Properties predicted by machine learning for real and hypothetical materials.

glassy Si-Zr-B-O (cation ratio Si:Zr:B = 54:23:23)
functional: ML-r2SCAN+rVV10
remark: a learned potential made the glass
Young's modulus: 60 GPa

hexagonal SrPb(11-21) surface in P63/mmc, no. 194
functional: ML-r2SCAN meta-GGA
work function: 3.13 eV

AgV on amorphous SiO2
functional: ML-r2SCAN meta-GGA
remark: a learned potential made the glass; this method failed a lab check
effective work function: 3.90 eV

palladium (Pd), dilute solid solution of germanium
functional: ML-r2SCAN meta-GGA
heat of solution from its element: -1.45 eV

cubic tungsten (W) in Pm-3n, no. 223, dilute solid solution of zinc
functional: ML-r2SCAN meta-GGA
heat of solution from its element: 0.99 eV

GaN(000-1)–TiB interface
functional: ML-r2SCAN with HSE06 band edges
remark: this method failed a lab check
electron barrier: 0.27 eV

WO3(001) deposited on Rb3AgO2(001) (Ibam)
functional: ML-r2SCAN+rVV10 with HSE06 band edges
valence offset (film less substrate): -1.79 eV

rhombohedral ordered ScSn0.5Ge0.5(10-17) surface in R-3m, no. 166
functional: ML-r2SCAN meta-GGA
work function: 3.97 eV

junction between Ba0.5Sr0.5ZrO3 and BaSn0.25Ti0.75O3, (001) orientation, at the in-plane lattice constant of BaTiO3
functional: an ML model of a dielectric-dependent hybrid+SOC
remark: this method failed a lab check
hole barrier from the first layer into the second: -0.44 eV

CdNb2O6 in Pbcn
functional: ML-r2SCAN meta-GGA
mean linear thermal expansion at 300 K: 6.2 ppm/K

tetragonal Lu11Ge10 in I4/mmm, no. 139, Ge_Lu + Lu_Ge antisite pair, charge: 0
functional: ML-r2SCAN meta-GGA
energy to exchange two nearby atoms: 2.95 eV

YNi2(111)/BaCO3(100) stack
functional: ML-r2SCAN+rVV10 with HSE06 band edges
remark: this method failed a lab check
electron barrier: 1.67 eV